Values estimated by a neural network for possibly hypothetical materials:

Compound	Space group	Case	Method	Remark	Result
orthorhombic Bi2ZnO4	Cmcm	zinc vacancy hopping, ion charge: 2, path: the easiest	ML-r2SCAN on a learned potential's paths	-	migration barrier 1.30 eV
(100)-oriented monoclinic NbFeS3 surface	P21/m	-	ML-r2SCAN+rVV10	-	E_surf 0.21 J m⁻²
CaS2O(BO3)2	R-3c	-	ML-r2SCAN meta-GGA	without LO-TO splitting	highest-frequency Γ mode without LO–TO splitting 1508 cm⁻¹
BaCN2	P-1	neutral Ba vacancy, Ba-rich	ML-r2SCAN meta-GGA	-	E_form 7.08 eV
(100)-oriented monoclinic Cs5GeBiAs2 surface	P21/m	-	ML-r2SCAN meta-GGA	-	valence band maximum below the vacuum level 1.74 eV
triclinic C6H12MgS14P2	P-1	-	ML-r2SCAN and r2SCAN+rVV10	-	total (electronic + ionic) dielectric constant 4.67
amorphous Ti30Al25B22Si23 oxide	-	-	ML-r2SCAN+rVV10	a learned potential made the glass	ρ 2.79 g/cm^3
amorphous As23S77	-	-	ML-r2SCAN meta-GGA	a learned potential made the glass	zero-frequency dielectric constant 6.54